ML estimates for possibly hypothetical materials (not first-principles results)

RaB2F8 (C2/m)
functional: ML-DFT (r2SCAN)
predicted change in the smallest direct energy gap per unit volumetric strain: -4.99 eV

Bi2O7In (P3)
functional: ML-DFT (r2SCAN)
predicted change in the smallest direct energy gap per unit volumetric strain: -2.04 eV

MgZn2SbP (Imm2)
functional: ML-DFT (r2SCAN)
predicted change in the smallest direct energy gap per unit volumetric strain: -2.08 eV

TiMgBi2O6 (R3)
functional: ML-r2SCAN+U
predicted change in the smallest direct energy gap per unit volumetric strain: 1.90 eV

MgN2H6I2 (Imma)
functional: ML-r2SCAN+rVV10
predicted change in the smallest direct energy gap per unit volumetric strain: -2.15 eV

Ba8H2S7O2 (Imma)
functional: ML-r2SCAN+rVV10
predicted change in the smallest direct energy gap per unit volumetric strain: 1.73 eV

FeNd2NaO6 (P42/m)
functional: ML-r2SCAN+U
remark: 4f levels left out
predicted change in the smallest direct energy gap per unit volumetric strain: -1.32 eV

SnZr3Sr8O16 (P-1)
functional: ML-DFT (r2SCAN)
predicted change in the smallest direct energy gap per unit volumetric strain: -6.29 eV

Mn2Sc2S5 (C2/m)
functional: ML-DFT (r2SCAN)
predicted change in the smallest direct energy gap per unit volumetric strain: 3.81 eV

Al4GaAs5 (Imm2)
functional: ML-DFT (r2SCAN)
predicted change in the smallest direct energy gap per unit volumetric strain: 0.27 eV

Sc2MnS4 (Fd-3m)
functional: ML-DFT (r2SCAN)
predicted change in the smallest direct energy gap per unit volumetric strain: 2.70 eV

KSr4B3O9 (Ama2)
functional: ML-DFT (r2SCAN)
predicted change in the smallest direct energy gap per unit volumetric strain: -6.53 eV

SrSn(SO4)3 (R3c)
functional: ML-DFT (r2SCAN)
predicted change in the smallest direct energy gap per unit volumetric strain: -8.94 eV

SbP3AuF15 (P-1)
functional: ML-r2SCAN+rVV10
predicted change in the smallest direct energy gap per unit volumetric strain: 0.72 eV

MgPdSeO6 (P-31c)
functional: ML-DFT (r2SCAN)
predicted change in the smallest direct energy gap per unit volumetric strain: -1.68 eV

Cr3BS6 (Pnma)
functional: ML-r2SCAN+U
predicted change in the smallest direct energy gap per unit volumetric strain: 0.08 eV

CsPbVSe4 (P212121)
functional: ML-r2SCAN+rVV10
predicted change in the smallest direct energy gap per unit volumetric strain: 0.88 eV

C12H8CoCuS8O4 (C2/c)
functional: ML-r2SCAN+rVV10
predicted change in the smallest direct energy gap per unit volumetric strain: 0.21 eV

SO2F2 (P4/mmm)
functional: ML-r2SCAN+rVV10
predicted change in the smallest direct energy gap per unit volumetric strain: -0.37 eV

Rh2GeS5 (C2)
functional: ML-r2SCAN+rVV10
predicted change in the smallest direct energy gap per unit volumetric strain: 0.50 eV

AlNiZnO4 (C2/c)
functional: ML-r2SCAN+U
predicted change in the smallest direct energy gap per unit volumetric strain: -0.25 eV

Tl3SbTe3 (P213)
functional: ML-r2SCAN+rVV10
predicted change in the smallest direct energy gap per unit volumetric strain: 2.51 eV

Ag3NbTe4 (P2/c)
functional: ML-r2SCAN+rVV10
predicted change in the smallest direct energy gap per unit volumetric strain: 1.17 eV